# Neural-network predictions for materials that may not exist (not first-principles results)

ML-DFT (r2SCAN) gives amorphous Si70Al25Y5 oxynitride with 40% N (remark: a learned potential made the glass) a ΔEf of -2.18 eV atom⁻¹.